Neural-network predictions:

Task: estimate the ML-r2SCAN result for a neutral Ti vacancy in Ti2SbGe (P63/mmc) (Ti-rich).
Answer: ΔE_f without atomic relaxation 2.7 eV

Q: What does ML-r2SCAN give for a neutral Ga vacancy in MgGa2TiO6 (Pna21) (Ga-rich)?
A: The ΔE_f without atomic relaxation is 11 eV.